Properties predicted by machine learning for known or invented materials (not first-principles results).

According to ML-r²SCAN, CsY3Ge5 (Cmcm) has a ρ(300 K) of 95 μΩ·cm.